Surrogate-model predictions

Formula  Symmetry  Case  Theory  Remark  Result
molybdenite (molybdenum disulfide)  P6_3/mmc  Be-for-Mo substitution adjacent to a Cl-for-S substitution  estimated HSE  shallow levels aren't counted  (1−/2−) level relative to the valence band maximum 0.87 eV
diamond cubic Si  Fd-3m  interstitial Co next to interstitial N  surrogate HSE  shallow levels aren't counted  (1+/0) level relative to the valence band maximum 0.19 eV